Compound, Space group, System, Theory, Remark, Result
barium metaniobate, C2/m, "(001) face, from the bulk band edges", ML-r2SCAN meta-GGA, -, valence band maximum below the vacuum level 4.9 eV
Nb2VB6, P6/mmm, -, ML-r2SCAN meta-GGA, -, room-temperature resistivity 12 μΩ·cm
junction between MgS1−xTex (x = 0.6875) and In0.4375Al0.1875Ga0.375As grown on InAs(001), -, -, ML-HSE06 + spin-orbit coupling, this method failed a lab check, valence band step from In0.4375Al0.1875Ga0.375As to MgS0.3125Te0.6875 -0.8 eV
C8H8O2, P21/c, N-on-O substitution, ML-HSE06 hybrid DFT, further charges may be stable, (+1/0) level relative to the valence band maximum 0.2 eV
MgBe2S3, Imm2, "Be on Mg's site, in the growth that favours it most", ML-r²SCAN+rVV10 with HSE06 band edges, further charges may be stable, formation energy ΔEf with the Fermi level at the center of the bandgap -0.1 eV
cubic tantalum nitride (100) on top of lead metaantimonate (11-20), -, -, ML-r²SCAN+rVV10 with HSE06 band edges, this method failed a lab check, ΦBn 0.6 eV
Zr4Zn2In8Ga3, P-4m2, -, "ML-r²SCAN, quasi-harmonic to first order", -, mean linear thermal expansion coefficient at 300 K from r2SCAN 13 ppm/°C
P63mc BeO(10-10) on P42/mnm SnO2(100), -, -, ML-r²SCAN+rVV10 with HSE06 band edges, -, valence band step from SnO2 to BeO 0.3 eV
Zn3Si2Sn2, Immm, (101) face, ML-r2SCAN meta-GGA, -, electron work function 4.4 eV
Ba2BiCdO6, R-3, (0001) surface, ML-r2SCAN meta-GGA, -, surface energy γ 0.8 J/m^2
a-Zr0.47Sr0.45W0.08O1.15N0.32, -, -, ML-r²SCAN+rVV10, a learned potential made the glass, density 5.1 g cm⁻³
Ag2Ba2O3, R-3m, (0001) face, ML-r²SCAN+rVV10, -, surface energy γ 0.6 J/m^2
SrMg2TeO6, C2/m, -, ML-r2SCAN meta-GGA, without LO-TO splitting, maximum zone-center phonon frequency (no LO-TO splitting) 723 cm⁻¹
Sc2CrC2, C2/m, "Cr and C on each other's sites, charge: 0", ML-r2SCAN meta-GGA, -, formation energy of a pair of neighbouring anti-site defects 4.2 eV
WRu, Pmma, -, ML-r2SCAN meta-GGA, -, shear modulus 127 GPa
CeFe4P12, Im-3, -, ML-r²SCAN+rVV10, -, electron effective mass m* 8 mₑ
K9Li3Tc3Ag10F50, Cc, at 300 kelvin, ML-r2SCAN meta-GGA, -, lattice thermal conductivity without isotope scattering 0.6 W m⁻¹ K⁻¹
BaY2O4, Cmcm, -, ML-PBE0, -, static k value 19
a-Si0.6Sc0.4O1.8/1L-MoS2, -, -, ML-r²SCAN with hybrid band edges, a learned potential made the glass; this method failed a lab check, conduction band step from MoS2 to Si0.6Sc0.4O1.8 2.7 eV
Mg2NiIr3Si4, P-4m2, -, ML-r2SCAN meta-GGA, -, estimated band-gap energy 0.0 eV
RbKCaCl4, I4mm, -, ML-r²SCAN+rVV10, -, electron effective mass m* 0.5 mₑ
Sc12MgGa5, Immm, (010) face, ML-r2SCAN meta-GGA, -, meta-GGA (r2SCAN) adsorption energy for *H -1.3 eV
CaGd2HfO6, R3, -, ML-r2SCAN meta-GGA, -, electronic contribution to the dielectric constant 4.0
"amorphous SiO2/HfO2 with a mixed-oxide dipole layer (50% Sr, 50% Tl, 10.9×10¹⁴ cations/cm²)", -, -, ML-r2SCAN meta-GGA, a learned potential made the glass; this method failed a lab check; the HfO2 is largely crystalline, ΔVth -1.18 V
LaMg3S, P21/m, -, ML-r2SCAN meta-GGA, -, free-carrier plasma frequency 2.9 eV
YNb2CdSi3Pt, P63mc, -, ML-r2SCAN meta-GGA, -, shear modulus 78 GPa
Ag2CdSnSe2S2, Fmm2, -, ML-r²SCAN+rVV10, without LO-TO splitting, maximum zone-center phonon frequency (no LO-TO splitting) 320 cm⁻¹
NbPd6Ag, P4/mmm, (102) face, ML-r2SCAN meta-GGA, -, electron work function 4.7 eV
Cr3La on amorphous SiO2, -, -, ML-r2SCAN meta-GGA, a learned potential made the glass; this method failed a lab check, eWF 3.2 eV
RbCaIn3Ga2F12, P-1, -, ML-r2SCAN meta-GGA, -, K0 25 GPa
In0.6875Ga0.3125As/InAs on GaSb(001), -, -, ML-HSE06 + spin-orbit coupling, this method failed a lab check, valence band step from InAs to In0.6875Ga0.3125As 0.1 eV
Si3MoPd3Pt31, I4/mcm, (101) surface, ML-r2SCAN meta-GGA, -, meta-GGA (r2SCAN) adsorption energy for *O 0.1 eV